Surrogate-model predictions

compound  theory  remark  work per unit area to separate the interface into two free surfaces [J/m2]
film of cubic CoSi2(110) on body-centered cubic V(100)  estimated r2SCAN+rVV10  -  4.03
film of tetragonal Nb5Se4(110) on tetragonal MoO2(100)  estimated r2SCAN+rVV10  -  0.91
film of trigonal Sm2O2S(0001) on tetragonal Cu2S(102)  estimated r2SCAN+rVV10  -  0.75
film of trigonal MgBe2N2(10-11) on tetragonal NdOBr(001)  estimated r2SCAN+rVV10  -  0.32
Im-3m Cs(111) on I4/mmm In(101)  estimated r2SCAN+rVV10  -  0.66
film of hexagonal V2AlC(10-10) on orthorhombic BaPdS2(010)  estimated r2SCAN+rVV10  this method failed a lab check: work of separation  1.09
Fm-3m Pd(111) on Pnma Sb2Se3(100)  estimated r2SCAN+rVV10  this method failed a lab check: work of separation  1.87
film of orthorhombic YGe(001) on body-centered cubic Nb(110)  estimated r2SCAN+rVV10  -  2.67
film of Cu3Au-type NbIr3(110) on orthorhombic LaOS(201)  estimated r2SCAN+rVV10  this method failed a lab check: work of separation  2.31
film of cubic K2PdCl6(110) on cubic CsCl(110)  estimated r2SCAN+rVV10  -  0.22
Fd-3m HfW2(100) on Fm-3m Al(100)  estimated r2SCAN+rVV10  -  4.54
film of hexagonal MoS2(0001) on rhombohedral LaAlO3(10-14)  estimated r2SCAN+rVV10  -  0.39
P4/nmm SnO(001) on R-3c InF3(11-20)  estimated r2SCAN+rVV10  -  0.7
film of hexagonal NiSb(0001) on hexagonal InN(0001)A  estimated r2SCAN+rVV10  this method failed a lab check: work of separation  2.37
film of tetragonal TaAs(001) on cubic TlBr(100)  estimated r2SCAN+rVV10  this method failed a lab check: work of separation  0.32
film of tetragonal PbTiO3(100) on PbFCl-type LaSF(001)  estimated r2SCAN+rVV10  -  1.14